# Neural-network predictions for materials that may not exist (not simulated directly)

When rhombohedral Pd20Te7 (10-11)/rock-salt MgO (100) is calculated with ML-r2SCAN+rVV10 (remark: this method failed a lab check), the work per unit area to separate the interface into two free surfaces is 0.83 J m⁻². When In0.625Ga0.375As/AlAs on InAs(001) is calculated with ML-HSE06+SOC (remark: this method failed a lab check), the conduction band step from the first layer to the second layer is 0.78 eV.